Estimates for ideal, clean interfaces

Task: estimate the ML-r²SCAN+rVV10 result for a PbFCl-type CaHBr (001)/orthorhombic Y3GaO6 (110) junction.
Answer: work of separation W_sep 0.29 J m⁻²

Task: estimate the ML-r²SCAN+rVV10 result for Cmcm TaB(111) on C2/m TaSb2(10-1).
Answer: work of separation W_sep 1.94 J m⁻²

Task: estimate the ML-r²SCAN+rVV10 result for a tetragonal TiAlN2 (001) [rock salt (100)]/β-Mo2N (001) junction.
Answer: work of separation W_sep 4.7 J m⁻²

Q: What does ML-r²SCAN+rVV10 give for Pnnm Pd2B(110) on P21/c MoO2(100)?
A: The work of separation W_sep is 1.24 J m⁻².

Task: estimate the ML-r²SCAN+rVV10 result for a NiAs-type RhTe (10-11)/orthorhombic Ca2SiO4 (100) junction (remark: this method failed a lab check: work of separation).
Answer: work of separation W_sep 0.57 J m⁻²

Task: estimate the ML-r²SCAN+rVV10 result for Ru (0001)/C49-structured HfSi2 (111) (remark: this method has passed no lab check, and failed one on pairs that react).
Answer: work of separation W_sep 4.78 J m⁻²

Task: estimate the ML-r²SCAN+rVV10 result for Cmcm CaAg(001) on Fd-3m Fe3O4(111).
Answer: work of separation W_sep 2.09 J m⁻²

Q: What does ML-r²SCAN+rVV10 give for a cubic BaMoO3 (111)/rocksaline MgMoN2 (0001) junction (remark: this method failed a lab check: work of separation)?
A: The work of separation W_sep is 3.22 J m⁻².

Q: What does ML-r²SCAN+rVV10 give for a cubic Sr3SnO (100)/rock-salt PaAs (100) junction?
A: The work of separation W_sep is 1.12 J m⁻².

Task: estimate the ML-r²SCAN+rVV10 result for an orthorhombic Cu2CdGeS4 (010)/tetragonal PtS (110) junction.
Answer: work of separation W_sep 0.76 J m⁻²

Task: estimate the ML-r²SCAN+rVV10 result for a hexagonal Pt2Si3 (0001)/cuprite Cu2O (111) junction (remark: this method failed a lab check: work of separation).
Answer: work of separation W_sep 1.99 J m⁻²

Q: What does ML-r²SCAN+rVV10 give for P4/mmm BaNb7O9(001) on P63/mmc BN(0001) (remark: this method failed a lab check: work of separation)?
A: The work of separation W_sep is 0.57 J m⁻².

Task: estimate the ML-r²SCAN+rVV10 result for V (110)/C (0001) (graphite type) (remark: this method failed its lab check).
Answer: work of separation W_sep 1.75 J m⁻²

Q: What does ML-r²SCAN+rVV10 give for La (001)/trigonal boria-structured B2O3 (01−11) (remark: this method failed a lab check: a work of adhesion's change between two substrates)?
A: The work of separation W_sep is 0.86 J m⁻².

Task: estimate the ML-r²SCAN+rVV10 result for a hexagonal TaB2 (0001)/hexagonal Mg (0001) junction.
Answer: work of separation W_sep 3.42 J m⁻²

Task: estimate the ML-r²SCAN+rVV10 result for a hexagonal Ti2InN (0001)/orthorhombic Cu3Sn (100) junction.
Answer: work of separation W_sep 3.68 J m⁻²